Surrogate-model predictions

We ran surrogate HSE06 on the +2 state of the Cd_C-V_C pair in SiC (space group F-43m) (3C) and found that its migration barrier is 5.68 eV.
When vanadium hopping between interstitial positions in orthorhombic hafnium dioxide (HfO2) (space group Pca21, #29) (polar orthorhombic, singly positive) is calculated with ML-estimated HSE06, the migration barrier is 2.49 eV.